Estimates, from a fitted model

# ML-estimated band gap [electron volts]; ML-estimated thermal conductivity [W/(m K)]; ML-estimated formation energy [eV/atom]; ML-estimated shear modulus [gigapascals]
Ti₆Co₆Pt₂O₂₅: 1.6 3.92 -2.10 84
Mg₀.₁Pb₀.₉S₀.₁₅Se₀.₃₅Te₀.₅ (Fm3̄m, no. 225): 0.47 0.65 -0.48 23.5
KAsS₂: 2.2 1.51 -0.73 8.0
Na₄MgTa₀.₀₁Ge₁.₉₉Se₆: 2.5 0.73 -1.04 15.1
Ba3GdRhO6: 2.3 1.39 -2.78 49.9
BaLa₃.₆Nd₀.₄Ti₄O₁₅: 3.8 1.33 -3.59 75
Rb3Sr3AlSe3F6: 4.3 1.16 -3.04 24.5
Sr₂.₉₄Ba₀.₀₆SiO: 0.8 0.92 -1.48 32.4
CdVBr₄: 2.7 1.10 -1.07 9.5
Sm(TlS)3: 1.7 0.61 -1.06 15.0
KLaP₂S₅.₈Te₀.₂ (P2₁/c, no. 14): 3.2 0.88 -1.20 13.8
PrSc₀.₉₈Tb₀.₀₂O₃: 5.6 3.31 -3.89 88
Rb₂SnI₃Cl₃: 1.9 0.51 -1.34 5.6
SiTl₄S₄: 2.1 0.433 -0.56 7.5
Sr6Fe6Bi8I4O25: 1.7 1.72 -1.84 33.7
Li₆PbO₅: 3.4 3.67 -1.86 54
CsTl(PSe₄)₂: 2.0 0.53 -0.41 7.8
Dy₂Ti₂Re₂Se₂O₉: 0.79 2.62 -2.58 54
Si₀.₂₅Te₂Ti₀.₇₅: 0.18 1.76 -0.64 17.9
Ga₀.₇₁In₀.₂₉As₀.₂₈Sb₀.₇₂: 0.51 4.69 -0.23 31.2
YFeZnO₄: 2.2 5.9 -2.55 62
SbAuSe₄: 0.9 1.30 -0.13 14.3
Al₀.₇Ga₀.₃H₃: 4.7 5.4 0.05 18.6
Ge₀.₉₅C₀.₀₅O₂: 4.9 10.9 -1.92 37.5